Learned estimates of DFT results for known or invented materials (not calculations)

We ran ML-r2SCAN meta-GGA on tetragonal La6Hf10Sn3N7 [P4/mmm] and found that its reflectivity (650 nm) is 46.8 %.
We ran ML-r2SCAN meta-GGA on HfMgAg4 [C2/m] and found that its reflectivity (650 nm) is 52.5 %.
When Cu2AlSe3 [Imm2] is calculated with ML-r2SCAN+rVV10, the reflectivity (650 nm) is 8.1 %.
When BaNiAl6 [P4/mmm] is calculated with ML-r2SCAN meta-GGA, the reflectivity (650 nm) is 48.9 %.
We ran ML-r2SCAN+rVV10 on monoclinic Y4Sc4Bi5As5C2 [P2/m] and found that its reflectivity (650 nm) is 44.5 %.
We ran ML-r2SCAN meta-GGA on orthorhombic SrRh5P3 [Cmcm] and found that its reflectivity (650 nm) is 54.9 %.
We ran ML-r2SCAN meta-GGA on SrCa3Sn12 [P4/mmm] and found that its reflectivity (650 nm) is 84.3 %.
We ran ML-r2SCAN meta-GGA on rhombohedral Ti9Cd2Tl2Al2C5 [R3m] and found that its reflectivity (650 nm) is 50.7 %.
We ran ML-r2SCAN meta-GGA on rhombohedral Hf2Ti3Ga9Rh2 [R3] and found that its reflectivity (650 nm) is 54.4 %.
When hexagonal Ni6BP2 [P-62m] is calculated with ML-r2SCAN meta-GGA, the reflectivity (650 nm) is 56.5 %.
When Pr2Ru3Zn5 [Ibam] is calculated with ML-r2SCAN meta-GGA, the reflectivity (650 nm) is 59.1 %.
We ran ML-r2SCAN meta-GGA on monoclinic NdAg2Zn3 [Pm] and found that its reflectivity (650 nm) is 63.9 %.
When DyPtRh [Pnma] is calculated with ML-r2SCAN meta-GGA, the reflectivity (650 nm) is 56.4 %.
When Hf2VPtN [P4/mmm] is calculated with ML-r2SCAN meta-GGA, the reflectivity (650 nm) is 49.2 %.
When Ba2Ga4Fe4Ni3Ir6 [P2/m] is calculated with ML-r2SCAN meta-GGA, the reflectivity (650 nm) is 55.3 %.
We ran ML-r2SCAN meta-GGA on monoclinic Ni8Ge2P [C2/m] and found that its reflectivity (650 nm) is 56.7 %.